Machine-learning estimates, not calculations

{"compound": "MoP (10-11)/PdCu3 (110) stack", "method": "surrogate r²SCAN+rVV10", "ideal work of separation [J m-2]": 3.17}
{"compound": "Ir (100)/Ba2PdF6 (100) stack", "method": "surrogate r²SCAN+rVV10", "remark": "this method failed a lab check: work of separation", "ideal work of separation [J m-2]": 1.09}
{"compound": "Fm-3m LaMg3(110) on P6/mmm ZrB2(10-11)", "method": "surrogate r²SCAN+rVV10", "ideal work of separation [J m-2]": 2.47}
{"compound": "Ta (110)/tetragonal ZrO2 (001) stack", "method": "surrogate r²SCAN+rVV10", "remark": "this method failed a lab check: work of separation", "ideal work of separation [J m-2]": 2.59}
{"compound": "C40-structured TaSi2 (10−11)–CuPd (110) interface", "method": "surrogate r²SCAN+rVV10", "remark": "this method has passed no lab check, and failed one on pairs that react", "ideal work of separation [J m-2]": 3.95}
{"compound": "WN (0001)/LiPb (10-11) stack", "method": "surrogate r²SCAN+rVV10", "ideal work of separation [J m-2]": 3.2}
{"compound": "Cmcm NiB(010) on I4/mcm Zr2Si(001)", "method": "surrogate r²SCAN+rVV10", "ideal work of separation [J m-2]": 4.24}
{"compound": "Y2BiO2 (001)/TiP2S6 (100) stack", "method": "surrogate r²SCAN+rVV10", "remark": "this method failed a lab check: work of separation", "ideal work of separation [J m-2]": 2.27}
{"compound": "SrS (100)/cubic PbTiO3 (110) stack", "method": "surrogate r²SCAN+rVV10", "ideal work of separation [J m-2]": 0.85}
{"compound": "CaSe (100)/ScF3 (100) stack", "method": "surrogate r²SCAN+rVV10", "ideal work of separation [J m-2]": 0.43}
{"compound": "LaSn3 (110)/Sc2Te3 (001) stack", "method": "surrogate r²SCAN+rVV10", "remark": "this method failed a lab check: work of separation", "ideal work of separation [J m-2]": 0.88}
{"compound": "Ho2O3 (110)/ScAlO3 (001) stack", "method": "surrogate r²SCAN+rVV10", "ideal work of separation [J m-2]": 2}